Machine-learning estimates, not calculations

- P-6m2 MoC(10-10) on Fm-3m PbSe(100): ML-r²SCAN+rVV10 (remark: this method failed a lab check: work of separation) work of separation 1.05 J/m²
- NaTl-type LiGa(100)/tetragonal molybdenum disilicide (101): ML-r²SCAN+rVV10 work of separation 2.02 J/m²
- Pm-3m CsCl(100) on Ia-3 Pr2O3(100): ML-r²SCAN+rVV10 work of separation 0.85 J/m²
- hexagonal beryllium(0001)/fluorite calcium fluoride (110): ML-r²SCAN+rVV10 (remark: this method failed a lab check: work of separation) work of separation 0.53 J/m²
- tantalum nitride (10-11) (P-62m)/fcc rhodium(110): ML-r²SCAN+rVV10 work of separation 3.89 J/m²
- tetragonal tin(100)/L12 NbIr3(110): ML-r²SCAN+rVV10 work of separation 3.62 J/m²
- spinel magnesium scandium sulfide (110)/monoclinic gallium(III) selenide (010): ML-r²SCAN+rVV10 work of separation 0.67 J/m²
- Os(0001) on SrSnO3(001) (orthorhombic perovskite structure): ML-r²SCAN+rVV10 (remark: this method failed a lab check: a work of adhesion's change between two substrates) work of separation 2.12 J/m²
- tetragonal Ta2Ni(110)/L12 trinickel silicide (100): ML-r²SCAN+rVV10 work of separation 5.66 J/m²
- rock-salt indium monotelluride (111)/C15 MgCu2(111): ML-r²SCAN+rVV10 work of separation 1.65 J/m²
- Pm-3m NbRh3(100) on P-3m1 Tm2O2S(0001): ML-r²SCAN+rVV10 (remark: this method failed a lab check: work of separation) work of separation 2.39 J/m²
- cubic gallium antimonide (110)/antiperovskite Sr3BiN(110): ML-r²SCAN+rVV10 work of separation 0.68 J/m²
- tantalum nitride (11-20) (P-6m2)/tetragonal pentaniobium trisilicide (101): ML-r²SCAN+rVV10 work of separation 4.54 J/m²
- cubic silicon(110)/orthorhombic Ca3SiO(100): ML-r²SCAN+rVV10 work of separation 1.88 J/m²
- cubic Pd16S7(110)/cubic Nb3Pt(110): ML-r²SCAN+rVV10 work of separation 4.55 J/m²
- P63/mmc Ru(10-10) on I4/mcm Zr2Si(211): ML-r²SCAN+rVV10 work of separation 5.16 J/m²